Neither calculated nor measured, every value below is a machine-learned model's estimate of what the named method would find. Some random noise has been added.

For a system consisting of Pt occupying one Al site directly beside B on the Al sublattice in α-Al2O3, the ML-predicted HSE06 complex binding energy (sum of the two neutral formation energies minus that of the neutral pair) is about 1.2 eV.
When one Cr atom in an interstitial position immediately neighbouring the Li_i defect in zinc-blende GaAs (remark: all defects neutral) is treated with ML-predicted HSE06, the pair binding energy is about 1.0 eV.
The ML-predicted HSE06 result for the binding energy (separated minus paired, all defects neutral) of an extra S atom between lattice sites with a single H interstitial as its nearest neighbour in BAs is 2.3 eV.
In the ML-predicted HSE06 description of the Mo_Y substitutional defect directly beside one As atom in place of a host Y atom in Y2O3 (remark: all defects neutral), the pairwise binding energy is about 1.0 eV.
Question: For the first-neighbour pair formed by the Zr adatom and a single As atom replacing Se in monolayer WSe2, what is the neutral-pair binding energy (positive when the pair is more stable than its separate neutral parts) in ML-predicted HSE06? Answer: 1.3 eV.
At the ML-predicted HSE06 level, the pair binding energy (energy of the isolated neutral defects minus that of the neutral pair) for anatase TiO2 containing interstitial O and Sn on the Ti sublattice as nearest neighbours is -0.45 eV.
Note on the 1NN complex of Br substituting for S with an interstitial Ru atom in zinc-blende ZnS: complex binding energy (sum of the two neutral formation energies minus that of the neutral pair) with ML-predicted HSE06 is about 0.7 eV.
Estimated binding energy (drop in energy from two distant neutral defects to one neutral pair) for Se occupying one O site directly beside Ti at an interstitial site in HfO2 (P21/c) (ML-predicted HSE06): about 0.50 eV.
